# A fitted model's guesses for known or invented materials (not first-principles results)

According to ML-HSE06 with spin-orbit coupling, Cs3Pa3As4P2 (P-1) has an estimated bandgap energy of 1.43 eV.

According to ML-DD-r²SCANH with spin-orbit coupling, LiCaAgGeO4 (P2/c) has an estimated bandgap energy of 4.28 eV.

At the ML-HSE level, PbSnS2 (P2_1/c) shows an estimated bandgap energy of 1.52 eV.

According to ML-HSE, HgPd2C8F19 (P-1) has an estimated bandgap energy of 2.83 eV.

At the ML model of an optimally tuned hybrid with spin-orbit coupling level, C8H13NO3S (P2_1) shows an estimated bandgap energy of 7.81 eV.

At the ML-HSE level, AuHf2Se4 (Fd-3m) shows an estimated bandgap energy of 0.00 eV.

At the ML-HSEsol level, Mg2BeN2 (Pm) shows an estimated bandgap energy of 2.87 eV.

According to ML-G0W0 with spin-orbit coupling, Ba2TiCd16S13O7 (Cc) has an estimated bandgap energy of 2.38 eV.